| Compound | Functional | Remark | Result |
|---|---|---|---|
| ZnMgSe (Zn fraction 0.9375)–GaAsP (P fraction 0.5625) heterointerface, pseudomorphic on GaP(110) | ML-HSE06+SOC | this method failed a lab check | hole barrier from Zn$_{0.9375}$Mg$_{0.0625}$Se into GaAs$_{0.4375}$P$_{0.5625}$ -0.6 eV |
| Al$_{0.9375}$Ga$_{0.0625}$As$_{0.5}$P$_{0.5}$–SiGe (Ge fraction 0.53125) heterointerface, pseudomorphic on GaP(001) | ML-HSE06+SOC | this method failed a lab check | hole barrier from Al$_{0.9375}$Ga$_{0.0625}$As$_{0.5}$P$_{0.5}$ into Si$_{0.46875}$Ge$_{0.53125}$ -1.0 eV |
| ZnTe–GaAsSb (Sb fraction 0.5625) heterointerface, pseudomorphic on Si$_{0.6875}$Ge$_{0.3125}$(001) | ML-HSE06+SOC | this method failed a lab check | hole barrier from ZnTe into GaAs$_{0.4375}$Sb$_{0.5625}$ -0.4 eV |
| ZnSeTe (Te fraction 0.1875)–InGaAs (In fraction 0.125) heterointerface, pseudomorphic on GaAs(001) | ML-HSE06+SOC | this method failed a lab check | hole barrier from ZnSe$_{0.8125}$Te$_{0.1875}$ into In$_{0.125}$Ga$_{0.875}$As -0.6 eV |
| In$_{0.375}$Al$_{0.625}$P$_{0.9375}$Sb$_{0.0625}$–InAlAs (In fraction 0.8125) heterointerface, pseudomorphic on Al$_{0.8125}$Ga$_{0.1875}$Sb(001) | ML-HSE06+SOC | this method failed a lab check | hole barrier from In$_{0.375}$Al$_{0.625}$P$_{0.9375}$Sb$_{0.0625}$ into In$_{0.8125}$Al$_{0.1875}$As -0.1 eV |
| InAs–In$_{0.25}$Al$_{0.75}$As$_{0.1875}$Sb$_{0.8125}$ heterointerface, pseudomorphic on GaAs$_{0.25}$Sb$_{0.75}$(001) | ML-HSE06+SOC | this method failed a lab check | hole barrier from InAs into In$_{0.25}$Al$_{0.75}$As$_{0.1875}$Sb$_{0.8125}$ -0.3 eV |
| Al$_{0.875}$Ga$_{0.125}$As$_{0.875}$P$_{0.125}$–In$_{0.0625}$Al$_{0.875}$Ga$_{0.0625}$As heterointerface, pseudomorphic on GaAs(001) | ML-HSE06+SOC | this method failed a lab check | hole barrier from Al$_{0.875}$Ga$_{0.125}$As$_{0.875}$P$_{0.125}$ into In$_{0.0625}$Al$_{0.875}$Ga$_{0.0625}$As -0.1 eV |
| Hg0.4375Cd0.1875Mg0.375Te/Zn0.4375Mg0.5625Te on MgTe(001) | ML-HSE06+SOC | this method failed a lab check | hole barrier from Hg$_{0.4375}$Cd$_{0.1875}$Mg$_{0.375}$Te into Zn$_{0.4375}$Mg$_{0.5625}$Te 0.3 eV |
| In0.0625Ga0.9375As/Al0.3125Ga0.6875As on Ge(110) | ML-HSE06+SOC | this method failed a lab check | hole barrier from In$_{0.0625}$Ga$_{0.9375}$As into Al$_{0.3125}$Ga$_{0.6875}$As 0.2 eV |
| SiGe (Ge fraction 0.1875)–Si$_{0.09375}$Ge$_{0.8125}$Sn$_{0.09375}$ heterointerface, pseudomorphic on Ge(001) | ML-HSE06+SOC | this method failed a lab check | hole barrier from Si$_{0.8125}$Ge$_{0.1875}$ into Si$_{0.09375}$Ge$_{0.8125}$Sn$_{0.09375}$ -0.5 eV |
| In0.1875Al0.0625Ga0.75As/In0.3125Al0.6875As0.3125P0.6875 on GaAs(001) | ML-HSE06+SOC | this method failed a lab check | hole barrier from In$_{0.1875}$Al$_{0.0625}$Ga$_{0.75}$As into In$_{0.3125}$Al$_{0.6875}$As$_{0.3125}$P$_{0.6875}$ 0.7 eV |
| In0.3125Al0.3125Ga0.375As0.5Sb0.5/AlAs on InAs(001) | ML-HSE06+SOC | this method failed a lab check | hole barrier from In$_{0.3125}$Al$_{0.3125}$Ga$_{0.375}$As$_{0.5}$Sb$_{0.5}$ into AlAs 0.5 eV |
| Si$_{0.09375}$Ge$_{0.8125}$Sn$_{0.09375}$–GaAsSb (Sb fraction 0.3125) heterointerface, pseudomorphic on InP(001) | ML-HSE06+SOC | this method failed a lab check | hole barrier from Si$_{0.09375}$Ge$_{0.8125}$Sn$_{0.09375}$ into GaAs$_{0.6875}$Sb$_{0.3125}$ 0.3 eV |
| MgS–AlAsSb (Sb fraction 0.875) heterointerface, pseudomorphic on InP$_{0.375}$Sb$_{0.625}$(001) | ML-HSE06+SOC | this method failed a lab check | hole barrier from MgS into AlAs$_{0.125}$Sb$_{0.875}$ -2.1 eV |
| Hg$_{0.25}$Zn$_{0.625}$Cd$_{0.125}$S–AlAs heterointerface, pseudomorphic on GaP(110) | ML-HSE06+SOC | this method failed a lab check | hole barrier from Hg$_{0.25}$Zn$_{0.625}$Cd$_{0.125}$S into AlAs -0.9 eV |
| ZnCdS (Zn fraction 0.5625)–InGaP (In fraction 0.9375) heterointerface, pseudomorphic on GaAs(001) | ML-HSE06+SOC | this method failed a lab check | hole barrier from Zn$_{0.5625}$Cd$_{0.4375}$S into In$_{0.9375}$Ga$_{0.0625}$P -1.1 eV |
| SiGe (Ge fraction 0.75)–SiGe (Ge fraction 0.1875) heterointerface, pseudomorphic on ZnS$_{0.4}$Te$_{0.6}$(110) | ML-HSE06+SOC | this method failed a lab check | hole barrier from Si$_{0.25}$Ge$_{0.75}$ into Si$_{0.8125}$Ge$_{0.1875}$ 0.3 eV |
| Hg$_{0.6875}$Zn$_{0.1875}$Cd$_{0.125}$S$_{0.0625}$Te$_{0.9375}$–CdSTe (Te fraction 0.8125) heterointerface, pseudomorphic on CdTe(110) | ML-HSE06+SOC | this method failed a lab check | hole barrier from Hg$_{0.6875}$Zn$_{0.1875}$Cd$_{0.125}$S$_{0.0625}$Te$_{0.9375}$ into CdS$_{0.1875}$Te$_{0.8125}$ 0.4 eV |
| InGaAs (In fraction 0.0625)–In$_{0.0625}$Al$_{0.6875}$Ga$_{0.25}$P heterointerface, pseudomorphic on GaAs(001) | ML-HSE06+SOC | this method failed a lab check | hole barrier from In$_{0.0625}$Ga$_{0.9375}$As into In$_{0.0625}$Al$_{0.6875}$Ga$_{0.25}$P 0.8 eV |
| InGaAs (In fraction 0.5625)–InGaP (In fraction 0.4375) heterointerface, pseudomorphic on InAs(001) | ML-HSE06+SOC | this method failed a lab check | hole barrier from In$_{0.5625}$Ga$_{0.4375}$As into In$_{0.4375}$Ga$_{0.5625}$P 0.1 eV |
| In$_{0.5625}$Ga$_{0.4375}$As$_{0.0625}$P$_{0.9375}$–HgMgSe (Hg fraction 0.25) heterointerface, pseudomorphic on InAs$_{0.125}$P$_{0.875}$(110) | ML-HSE06+SOC | this method failed a lab check | hole barrier from In$_{0.5625}$Ga$_{0.4375}$As$_{0.0625}$P$_{0.9375}$ into Hg$_{0.25}$Mg$_{0.75}$Se 0.9 eV |
| Al0.8125Ga0.1875As0.75Sb0.25/In0.5Al0.125Ga0.375P on GaAs(001) | ML-HSE06+SOC | this method failed a lab check | hole barrier from Al$_{0.8125}$Ga$_{0.1875}$As$_{0.75}$Sb$_{0.25}$ into In$_{0.5}$Al$_{0.125}$Ga$_{0.375}$P 0.6 eV |
| GaAsSb (Sb fraction 0.3125)–AlAsP (P fraction 0.3125) heterointerface, pseudomorphic on In$_{0.0625}$Al$_{0.9375}$As(001) | ML-HSE06+SOC | this method failed a lab check | hole barrier from GaAs$_{0.6875}$Sb$_{0.3125}$ into AlAs$_{0.6875}$P$_{0.3125}$ 1.1 eV |
| InP–GaAsSb (Sb fraction 0.1875) heterointerface, pseudomorphic on Si$_{0.75}$Ge$_{0.25}$(001) | ML-HSE06+SOC | this method failed a lab check | hole barrier from InP into GaAs$_{0.8125}$Sb$_{0.1875}$ -0.6 eV |
| Ge/AlP0.4375Sb0.5625 on InP(001) | ML-HSE06+SOC | this method failed a lab check | hole barrier from Ge into AlP$_{0.4375}$Sb$_{0.5625}$ 0.8 eV |
| Si–SiGe (Ge fraction 0.9375) heterointerface, pseudomorphic on Si$_{0.3125}$Ge$_{0.6875}$(001) | ML-HSE06+SOC | this method failed a lab check | hole barrier from Si into Si$_{0.0625}$Ge$_{0.9375}$ -0.6 eV |
| In0.125Al0.875As/In0.8125Al0.1875P on GaAs(001) | ML-HSE06+SOC | this method failed a lab check | hole barrier from In$_{0.125}$Al$_{0.875}$As into In$_{0.8125}$Al$_{0.1875}$P 0.1 eV |
| AlGaN (Al fraction 0.4375)–In$_{0.0625}$Al$_{0.625}$Ga$_{0.3125}$N heterointerface, pseudomorphic on GaN(0001) | ML-HSE06+SOC | this method failed a lab check | hole barrier from Al$_{0.4375}$Ga$_{0.5625}$N into In$_{0.0625}$Al$_{0.625}$Ga$_{0.3125}$N 0.1 eV |
| InGaSb (In fraction 0.375)–InGaAs (In fraction 0.625) heterointerface, pseudomorphic on InAs$_{0.5625}$Sb$_{0.4375}$(001) | ML-HSE06+SOC | this method failed a lab check | hole barrier from In$_{0.375}$Ga$_{0.625}$Sb into In$_{0.625}$Ga$_{0.375}$As 0.3 eV |
| InAlP (In fraction 0.625)–InAlAs (In fraction 0.5) heterointerface, pseudomorphic on Hg$_{0.6875}$Zn$_{0.3125}$Se(001) | ML-HSE06+SOC | this method failed a lab check | hole barrier from In$_{0.625}$Al$_{0.375}$P into In$_{0.5}$Al$_{0.5}$As -0.2 eV |
| In0.875Ga0.125P/Al0.625Ga0.375As0.8125Sb0.1875 on GaP(110) | ML-HSE06+SOC | this method failed a lab check | hole barrier from In$_{0.875}$Ga$_{0.125}$P into Al$_{0.625}$Ga$_{0.375}$As$_{0.8125}$Sb$_{0.1875}$ -0.4 eV |
| AlPSb (Sb fraction 0.5)–ZnCdSe (Zn fraction 0.625) heterointerface, pseudomorphic on GaAs(001) | ML-HSE06+SOC | this method failed a lab check | hole barrier from AlP$_{0.5}$Sb$_{0.5}$ into Zn$_{0.625}$Cd$_{0.375}$Se 1.0 eV |